Machine-learning estimates, not calculations

Fm-3m ScSe(100) on P21/c La2Si2O7(011) was studied in estimated r2SCAN+rVV10 (remark: this method failed a lab check: work of separation), where its ideal work of separation (W_sep) equals 0.82 J/m^2. Fm-3m Al(100) on Ibam Na3AgO2(001) was studied in estimated r2SCAN+rVV10 (remark: this method failed a lab check: work of separation), where its ideal work of separation (W_sep) equals 0.47 J/m^2. Pd(111)/K₃Sb(10-11) was studied in estimated r2SCAN+rVV10 (remark: this method failed a lab check: work of separation), where its ideal work of separation (W_sep) equals 1.52 J/m^2. Within estimated r2SCAN+rVV10, R-3m RbLuS2(0001) on Fm-3m Na2S(111) is found to have an ideal work of separation (W_sep) of 0.54 J/m^2. Within estimated r2SCAN+rVV10, R-3m LiPb(10-11) on P63/mmc Pt2Si3(0001) is found to have an ideal work of separation (W_sep) of 2.02 J/m^2. Within estimated r2SCAN+rVV10, AgAlTe₂(110)/ErNiSb(110) is found to have an ideal work of separation (W_sep) of 1.42 J/m^2. Within estimated r2SCAN+rVV10, Fm-3m TiC(100) on I4/m Nb4N5(001) is found to have an ideal work of separation (W_sep) of 4.15 J/m^2. Within estimated r2SCAN+rVV10, a Pb(111) coating on anatase-structured TiO₂(001) (remark: this method failed a lab check: a work of adhesion's change between two substrates) is found to have a separation work of 0.54 J/m^2.